# Surrogate-model predictions for real and hypothetical materials

With ML-r2SCAN, we obtain for Y2CrTe6 [C2/c] a strongest infrared line's intensity of 414 km/mol. With ML-r2SCAN+rVV10, we obtain for AgSbGe₂Se₆ [#15] a predicted least direct gap of 1.1 eV. With ML-r2SCAN, we obtain for Mg₃Lu₄Ga₇ [#12] a states at the Fermi level of 0.37 per eV per atom. With ML-r2SCAN, we obtain for ZrRu₄Sn₆ [#121] an elastic constant (C11) of 233 GPa.